Neural-network predictions for real and hypothetical materials:

| Crystal | Symmetry | Theory | Result |
|---|---|---|---|
| nickel pernitride | I4/mmm, no. 139 | ML-r2SCAN, quasi-harmonic to first order | average linear CTE at 300 K (r2SCAN) 13 ppm/K |
| TaSnS<sub>2</sub>NO<sub>7</sub> | Pna2<sub>1</sub>, no. 33 | ML-r2SCAN meta-GGA | mean linear CTE at 300 K 15 ppm/K |